{"compound": "Ca2Au6Si3", "space_group": "P-62m, #189", "method": "ML-r2SCAN meta-GGA", "elastic constant (C12) [GPa]": 78}
{"compound": "K2RbBa2SrAs3", "space_group": "P-1, #2", "method": "ML-r²SCAN+rVV10 shifted to the HSE06 gap", "birefringence at 589 nm": 0.30}
{"compound": "Zr3Ni2CoAl3", "space_group": "P-62m, #189", "method": "ML-r2SCAN meta-GGA", "elastic constant (C13) [GPa]": 133}
{"compound": "Zn0.54Si0.26Ga0.2O1.36 glass", "method": "ML-r²SCAN with HSE06's shift", "remark": "a learned potential made the glass; this method failed a lab check", "refractive index at 633 nm": 1.785}